{"compound": "triclinic CaGa₂Se₃S", "space_group": "P1̄", "method": "ML-r2SCAN", "predicted VBM–CBM gap [eV]": 2.49}
{"compound": "amorphous Ag64Al32Sn4 oxide", "method": "ML-r2SCAN", "remark": "a learned potential made the glass", "static relative permittivity": 13.5}
{"compound": "CrSr in contact with HfSiO₄", "method": "ML-r2SCAN", "remark": "a learned potential made the glass; this method failed a lab check", "Φm,eff [eV]": 3.67}
{"compound": "Mn2Co4SiAs", "space_group": "P4/mmm", "method": "ML-r2SCAN", "predicted VBM–CBM gap [eV]": 0.00}
{"compound": "monoclinic ordered Cd₀.₁₂₅Zn₀.₈₇₅O", "space_group": "Cm", "system": "neutral oxygen monovacancy, under oxygen-rich conditions", "method": "ML-r2SCAN", "formation enthalpy [eV]": 3.17}
{"compound": "non-crystalline Si₀.₈Al₀.₂O₁.₀₉₃N₀.₅₃₈", "method": "ML-r2SCAN", "remark": "a learned potential made the glass", "formation energy per atom (ΔEf) [eV per atom]": -2.23}
{"compound": "triclinic Sr₃SiGe₂Te₃O₁₈", "space_group": "P1̄", "method": "ML-r2SCAN", "optical dielectric constant calculated with r2SCAN": 3.34}
{"compound": "rhombohedral Cs₄MgAs₂", "space_group": "R3̄m", "method": "ML-r²SCAN and r²SCAN+rVV10", "optical dielectric constant": 5.02}
{"compound": "orthorhombic BaNb₃VO₆", "space_group": "Pmmm", "method": "ML-r2SCAN", "predicted VBM–CBM gap [eV]": 0.00}
{"compound": "rhombohedral MgMnN₃(011̄2) surface", "space_group": "R3̄", "method": "ML-r2SCAN", "surface energy σ [J/m²]": 1.19}
{"compound": "non-crystalline (SiO₂)₀.₇₄(TiO₂)₀.₂₆", "method": "an ML model of a learned potential", "dens. [g cm⁻³]": 2.46}
{"compound": "orthorhombic MgMnO₃", "space_group": "Pnma", "method": "ML-r²SCAN+U+rVV10", "mean hole effective mass mh* [m_e]": 3.00}
{"compound": "MgHf3S", "space_group": "Pm-3m", "system": "(111) surface", "method": "ML-r²SCAN+rVV10", "electron work function [eV]": 4.19}
{"compound": "Ga2Se2S", "space_group": "Imm2", "method": "ML-r²SCAN and r²SCAN+rVV10", "low-frequency dielectric constant": 9.7}
{"compound": "VPd₂ contact on Ge(110)", "method": "ML-r²SCAN with HSE06 band edges", "remark": "this method failed a lab check", "electron injection barrier [eV]": 0.63}
{"compound": "orthorhombic CuAlS₂ (copper aluminum sulfide)", "space_group": "Pna2₁", "system": "silicon incorporated on the aluminum sublattice", "method": "an ML model of the study of a defect (r²SCAN+rVV10, against HSE06's band edges)", "remark": "further charges may be stable", "defect formation energy at mid-gap under the most favorable growth conditions [eV]": 0.95}